Estimated by a model fitted to DFT

## CuPd (110) in contact with Ta-terminated Ta$_{2}$N (0001) (ε-Fe2N structure)
surrogate r²SCAN+rVV10 results
remark: this method has passed no lab check, and failed one on pairs that react
interface separation energy: 5 J/m²

## Os (0001) in contact with WSi$_{2}$ (110) (molybdenum disilicide structure)
surrogate r²SCAN+rVV10 results
remark: this method has passed no lab check, and failed one on pairs that react
interface separation energy: 4.9 J/m²

## Pm$\bar{3}$m TaIr$_{3}$ (110) deposited on Cc Cu$_{2}$GeSe$_{3}$ (010)
surrogate r²SCAN+rVV10 results
remark: this method failed a lab check: work of separation
work of separation per unit area: 3.1 J/m²

## P4/mcc TaTe$_{4}$ (100) deposited on Fm$\bar{3}$m HfN (100)
surrogate r²SCAN+rVV10 results
work of separation per unit area: 1.2 J/m²

## Mg(0001) on TaN(001) (rock salt structure)
surrogate r²SCAN+rVV10 results
remark: this method has passed no lab check, and failed one on pairs that react
interface separation energy: 1.4 J/m²

## Pm$\bar{3}$m NbO (100) deposited on Pnma LaYO$_{3}$ (100)
surrogate r²SCAN+rVV10 results
remark: this method failed a lab check: work of separation
work of separation per unit area: 1.7 J/m²

## P4/mmm FePd (001) deposited on Pm$\bar{3}$n V$_{3}$Ge (100)
surrogate r²SCAN+rVV10 results
work of separation per unit area: 5.4 J/m²

## P6$_{3}$/mmc Sr (0001) deposited on Pm$\bar{3}$m TbZn (111)
surrogate r²SCAN+rVV10 results
work of separation per unit area: 1.4 J/m²

## Pm-3m HfRu(110) on C2 Ni5Ge3(100)
surrogate r²SCAN+rVV10 results
work of separation per unit area: 4 J/m²

## F$\bar{4}$3m AlAs (110) deposited on Fd$\bar{3}$m Y$_{2}$Ti$_{2}$O$_{7}$ (110)
surrogate r²SCAN+rVV10 results
work of separation per unit area: 0.9 J/m²

## Im$\bar{3}$m V (100) deposited on I$\bar{4}$2d AgGaSe$_{2}$ (101)
surrogate r²SCAN+rVV10 results
remark: this method failed a lab check: work of separation
work of separation per unit area: 2.7 J/m²

## Fm$\bar{3}$m ScB$_{12}$ (110) deposited on P$\bar{4}$3m Cu$_{3}$VS$_{4}$ (110)
surrogate r²SCAN+rVV10 results
remark: this method failed a lab check: work of separation
work of separation per unit area: 1.8 J/m²